crystal	space group	functional	estimated bandgap energy [eV]
Na18Sr2Zn2Co5F36	#225	ML-HSE06	4.78
ScZrTaO6	#149	ML-PBE0	6.09
C9H10AuN6O	#2	ML-HSE06	3.84
As16S3	#166	ML-HSE06	0.00
TeOCl4	#87	ML-HSE06	2.86
Nb7Sn9Sb3Te24	#173	ML-HSE06	0.52
CdFeP	#166	ML-HSE06	0.00
HgSiS3	R-3	ML-HSE06	2.06
InWO4	#14	ML-HSE06	0.99
Li2ZnOF2	Cmc21	ML-DD-r2SCANH with spin-orbit coupling	7.64
Li6TiSnGe4Au4	#10	ML-HSE06	0.00
CsNaCu3Ag3S4	#8	ML-DD-r2SCANH with spin-orbit coupling	2.04
CsNpNb2S8	#58	ML-HSE06	1.18
RbEuO2	#166	ML-GW (G₀W₀@r2SCAN)	2.95
Ga15SiTe8S16	#8	ML-HSEsol	1.66
Bi(Si2H6)(HF)2F2·2H2O	P1	ML-HSE06	3.83